Properties predicted by machine learning for possibly hypothetical materials

| Formula | Symmetry | System | Functional | Remark | Result |
|---|---|---|---|---|---|
| InAs2W2O3F9 | R32 | - | ML-r²SCAN+U | - | compression modulus 16.0 GPa |
| hexagonal chromium aluminum carbide (0001)/hexagonal aluminum nitride (0001)A interface, coincidence cell 3 | - | - | ML-r²SCAN+rVV10 | this method failed a lab check | work of separation W<sub>sep</sub> 4.21 J/m² |
| amorphous Si61Ca34Y5 oxynitride with 47% N | - | - | ML-r²SCAN with HSE06's shift | a learned potential made the glass; this method failed a lab check | estimated E<sub>Tauc</sub> 4.85 eV |
| V4In2As | Pbam | neutral As vacancy, As-rich | ML-r2SCAN | - | defect formation energy 3.64 eV |
| ZrTiO4 | P2/c | interstitial Ti | ML-DD-RSH-CAM | further charges may be stable | transition level ε(0/+) measured from the VBM 4.77 eV |
| tetragonal S3 Ti4 | No. 139 | - | ML-r2SCAN | - | compression modulus 98 GPa |
| glassy Si<sub>0.58</sub>Al<sub>0.42</sub>O<sub>1.51</sub>N<sub>0.19</sub> | - | - | an ML model of a learned potential | - | mass density (ρ) 2.55 g/cc |
| Cs2Ga16GeSe22 | C2/m | - | ML-r²SCAN+rVV10 | - | electron effective mass m* 0.43 mₑ |
| titanium nitride (001)/lithium chloride (110) | - | - | ML-r²SCAN+rVV10 | this method failed a lab check | work of separation W<sub>sep</sub> 0.47 J/m² |
| Zr6TiCa2 | P-62m | (10-10) surface | ML-r2SCAN | - | work function Φ 3.07 eV |
| monoclinic C2 Re1 Tb1 Y1 | No. 4 | - | ML-r2SCAN | - | G-modulus 71 GPa |
| rhombohedral B2 Hf1 O6 Sr1 | No. 167 | oxygen monovacancy (V<sub>O</sub>) | ML-DD-RSH-CAM | further charges may be stable | transition level ε(−/0) measured from the VBM 7.44 eV |
| monoclinic In2 Se4 Sn1 Y1 | No. 10 | - | ML-HSE06 | - | estimated electronic band gap 0.00 eV |
| tetragonal Ag2 Ga1 In1 S4 | No. 82 | bromine at the sulfur position (Br<sub>S</sub>) | ML-r²SCAN with HSE06 band edges | further charges may be stable | transition level ε(−/0) measured from the VBM 1.89 eV |
| GaP/GaAs0.4375P0.5625 on GaAs0.625P0.375(110) | - | - | ML-HSE06+SOC | this method failed a lab check | ΔE<sub>v</sub> (GaP relative to GaAs<sub>0.4375</sub>P<sub>0.5625</sub>) -0.16 eV |
| orthorhombic Bi1 Ca2 Sb1 Zn1 | No. 36 | - | ML-HSE06 | - | estimated electronic band gap 0.39 eV |
| cubic As4 Au3 La3 | No. 220 | (As_Au + Au_As) defect complex, charge: 0 | ML-r²SCAN+rVV10 | - | total energy change on exchanging the positions of two nearby atoms 2.52 eV |
| rhombohedral Cu1 N2 Zr1 | No. 166 | - | ML-r2SCAN | - | optical dielectric constant 11.4 |
| orthorhombic Na1 Pt3 Si2 | No. 74 | - | ML-r2SCAN | - | electron-phonon resistivity at 300 K 34.0 μΩ-cm |
| monoclinic HZO(001) [ferroelectric hafnia (100)] on top of orthorhombic yttrium orthoaluminate (100) | - | - | ML-r²SCAN+rVV10 with HSE06 band edges | - | ΔE<sub>v</sub> (HfZrO<sub>4</sub> relative to YAlO<sub>3</sub>) 0.24 eV |
| monolayer PbI2 on Ir(110) | - | - | ML-r²SCAN+rVV10 | - | W<sub>ad</sub> (unrelaxed) 1.34 J/m² |
| cubic Ga6 Rh1 Y2 (110) surface | No. 225 | - | ML-r2SCAN | - | work function Φ 4.15 eV |
| germanium(110) covered by tungsten diboride | - | - | ML-r²SCAN with HSE06 band edges | this method failed a lab check | electron injection barrier 0.48 eV |
| orthorhombic Cd1 O4 Sn1 Zn1 (100) surface | No. 63 | - | ML-PBEsol | - | surface energy γ 0.83 J/m² |